According to ML-HSE06, the (103) facet of Ba2SF2 [I4/mmm] (from the bulk band edges) has a VBM depth below vacuum of 4.52 eV.